Machine-learning estimates, not calculations

crystal & case & theory & result \\
\hline
α-GaN & Hf(Ga)-N(i) complex & ML-estimated HSE06 & pair binding energy (Fermi level at the valence band maximum, positive means attraction) -0.84 eV \\
baddeleyite (ZrO2) & S(O)-V(Zr) complex & ML-HSE06 & pair binding energy (S(O) (q = +4) + V(Zr) (q = 0) → (S(O)-V(Zr)) (q = +4), positive means attraction) 7.23 eV \\